# Output of a DFT surrogate

When ScP (P-6m2) is calculated with ML-DFT (r2SCAN), the vibrational free energy F_vib at T = 100 K is 44.1 meV/atom.
When TlPuF4 (P4/mmm) is calculated with ML-r2SCAN+U, the vibrational free energy F_vib at T = 100 K is 27.8 meV/atom.
We ran ML-r2SCAN+U on Ca2MgGa2O6 (C2) and found that its vibrational free energy F_vib at T = 100 K is 63.4 meV/atom.
We ran ML-DFT (r2SCAN) on Sr6AcLa2Ta3O18 (P21/c) and found that its vibrational free energy F_vib at T = 100 K is 49.8 meV/atom.
We ran ML-DFT (r2SCAN) on CaSc2S4 (Pnma) and found that its vibrational free energy F_vib at T = 100 K is 38.3 meV/atom.
When CsNaAgCl3 (P21/m) is calculated with ML-r2SCAN+rVV10, the vibrational free energy F_vib at T = 100 K is 12.7 meV/atom.
When SrMn2AsP (I4mm) is calculated with ML-DFT (r2SCAN), the vibrational free energy F_vib at T = 100 K is 26.8 meV/atom.
When Ca2I3F (C2/m) is calculated with ML-r2SCAN+rVV10, the vibrational free energy F_vib at T = 100 K is 16.1 meV/atom.
We ran ML-r2SCAN+rVV10 on CuSiTeO6 (P21212) and found that its vibrational free energy F_vib at T = 100 K is 82.6 meV/atom.
When Sr3Sn3PoPdO10 (R-3) is calculated with ML-DFT (r2SCAN), the vibrational free energy F_vib at T = 100 K is 49.7 meV/atom.
When Ca3Al2WO9 (P-3m1) is calculated with ML-DFT (r2SCAN), the vibrational free energy F_vib at T = 100 K is 70.1 meV/atom.
We ran ML-r2SCAN+U on Sr2MoO4 (P4122) and found that its vibrational free energy F_vib at T = 100 K is 51.9 meV/atom.
When LiSr3TaO6 (R-3c) is calculated with ML-DFT (r2SCAN), the vibrational free energy F_vib at T = 100 K is 49.8 meV/atom.
When Mo5N6 (P63/mcm) is calculated with ML-DFT (r2SCAN), the vibrational free energy F_vib at T = 100 K is 78.3 meV/atom.
When NdSc2O4Cl (P4/mmm) is calculated with ML-DFT (r2SCAN), the vibrational free energy F_vib at T = 100 K is 56.4 meV/atom.
We ran ML-DFT (r2SCAN) on CaThGe3O9 (R-3) and found that its vibrational free energy F_vib at T = 100 K is 69.9 meV/atom.
We ran ML-DFT (r2SCAN) on CdIn6Cr2O8 (Fm-3m) and found that its vibrational free energy F_vib at T = 100 K is 45.2 meV/atom.
We ran ML-DFT (r2SCAN) on Hf2Al7Cu10NiRh7 (P-3) and found that its vibrational free energy F_vib at T = 100 K is 32.1 meV/atom.
We ran ML-r2SCAN+rVV10 on C20H18N4 (P4bm) and found that its vibrational free energy F_vib at T = 100 K is 207.0 meV/atom.
We ran ML-DFT (r2SCAN) on AcZnAl11S19 (P63mc) and found that its vibrational free energy F_vib at T = 100 K is 47.5 meV/atom.
When Na3MgBr5 (Pnma) is calculated with ML-r2SCAN+rVV10, the vibrational free energy F_vib at T = 100 K is 15.1 meV/atom.
When Li3AsO4 (P2/c) is calculated with ML-DFT (r2SCAN), the vibrational free energy F_vib at T = 100 K is 79.5 meV/atom.
We ran ML-r2SCAN+U+rVV10 on CsAlCuCl6 (Amm2) and found that its vibrational free energy F_vib at T = 100 K is 26.4 meV/atom.
We ran ML-r2SCAN+rVV10 on C2H10N2OS3W (R3m) and found that its vibrational free energy F_vib at T = 100 K is 198.2 meV/atom.